Surrogate-model predictions

TiRe(100) [Pm3̄m]/AlGaN₂(010) [Pmc2₁] [wurtzite (10-10)] interface by estimated r2SCAN+rVV10 (remark: this method failed a lab check: work of separation) → interface separation energy 3.08 J/m2